Learned estimates of DFT results for materials that may not exist (not first-principles results)

ML-r2SCAN meta-GGA run on SrO3 [Aea2], neutral O vacancy defect, under oxygen-rich conditions finished: energy of formation = 0.4 eV
ML-r2SCAN meta-GGA run on LaSn on amorphous ZrO2 (remark: a learned potential made the glass; this method failed a lab check) finished: effective workfunction Φ_eff = 3.6 eV
an ML model of a dielectric-dependent hybrid + spin-orbit coupling run on SrHfO3/LaSc0.5In0.5O3 on BaTiO3(001) (remark: this method failed a lab check) finished: conduction-band offset (LaSc0.5In0.5O3 minus SrHfO3) = 0.7 eV
ML-HSE06 hybrid DFT run on Ba3Sr9Sn4S16 [R-3m] finished: predicted bandgap energy = 2.1 eV
ML-r2SCAN meta-GGA run on selenium in gold at 600 K finished: free energy of grain boundary segregation = -0.5 eV
ML-r2SCAN meta-GGA run on Ag4ZnP12 [P21/c] finished: r2SCAN high-frequency relative permittivity = 12
ML-r2SCAN meta-GGA run on La4Ni [C2/m] finished: formation energy from the elements = -0.1 eV/atom
ML-r2SCAN meta-GGA run on Ta10Nb5V3O45 (010) surface [Cc] finished: ionization potential (IP) = 7.5 eV
ML-r2SCAN and r2SCAN+rVV10 run on Ca3Zn3Sb4 [I-43d] finished: static dielectric constant ε_0 = 26
ML-DFT (PBEsol) run on La9Hf5Zr4N18 [Amm2] finished: electrical resistivity at 300 K = 36 μΩ-cm
an ML model of the study of a defect (r2SCAN, against HSE06's band edges) run on MgBeSiC2 [P3m1], interstitial H (remark: further charges may be stable) finished: ΔE_f of the defect at midgap under optimal growth conditions for its formation = 1.9 eV
ML-r2SCAN meta-GGA run on Nb2NBe3 (02-21) surface [R-3m] finished: surface energy σ = 2.6 J/m²
ML-r2SCAN+rVV10 run on La5Pb15N4O13 [P4/nmm] finished: formation energy from the elements = -1.6 eV/atom
ML-r2SCAN meta-GGA run on Cr3AsO6 (101) surface [Pnma] finished: ionization potential (IP) = 4.8 eV
ML-r2SCAN meta-GGA run on Sr2GeO4 [I4/mmm], (103) surface finished: H2O adsorption energy (r2SCAN) = -1.2 eV
an ML model of the study of adsorption in HSE06+D4 (starting from r2SCAN's structures) run on BeSe (100) surface [Fm-3m] finished: CO adsorption energy (HSE06+D4) = -0.7 eV
ML-r2SCAN+rVV10 with HSE06 band edges run on cubic Si(110) covered by L-Mg2NF(101) finished: valence-band offset (Mg2NF minus Si) = -1.3 eV
ML-r2SCAN meta-GGA run on CsTi12Mo6N21 [P-31m] finished: modulus of elasticity in shear = 66 GPa
ML-r2SCAN+rVV10 run on a-Lu15.8B15.8Si6.9O61.4 (remark: a learned potential made the glass) finished: per-atom formation energy = -3.2 eV/atom
ML-r2SCAN meta-GGA run on BaZn2P2 [P-1], (101) surface, from the bulk band edges finished: ionization potential (IP) = 3.6 eV
ML-r2SCAN meta-GGA run on PdSb/Si(110) finished: interfacial energy σ = 0.4 J/m²
ML-r2SCAN meta-GGA run on Sr2RhCu3Ga4 [P-4m2] finished: incompressibility = 76 GPa
ML-r2SCAN+rVV10 with HSE06 band edges run on Li(110) on AlF3(11−20) (rhombohedral trifluoride structure) finished: electron injection barrier = 2.0 eV
ML-r2SCAN meta-GGA run on Ti2FeB2 [Immm] finished: Drude plasma frequency = 3.5 eV
ML-HSE06 hybrid DFT run on Cs2WO3(SeO3) [Pnma] finished: predicted bandgap energy = 5.1 eV
ML-r2SCAN+rVV10 with HSE06 band edges run on hexagonal WSe2(0001) covered by monoclinic Bi2Se3O10(110) finished: valence-band offset (Bi2Se3O10 minus WSe2) = -2.8 eV
ML-r2SCAN meta-GGA run on SrAl2C2 [P63/mmc] finished: electron band mass = 0.4 m_e
ML-r2SCAN meta-GGA run on NaAc4AuO8 [Cmmm] finished: electron band mass = 1.0 m_e
ML-r2SCAN meta-GGA run on La9MgAg2 [P4/mmm] finished: formation energy from the elements = -0.1 eV/atom
ML-r2SCAN meta-GGA run on Sr4In6O13 (130) surface [Iba2], from the bulk band edges finished: ionization potential (IP) = 4.8 eV
ML-HSE06 hybrid DFT run on Mg6ZrO8 [Fm-3m], O vacancy defect (remark: further charges may be stable) finished: (0/+) CTL above the VBM = 4.1 eV
ML-r2SCAN+rVV10 run on SnTe5 [P2/m] finished: predicted bandgap energy = 0.0 eV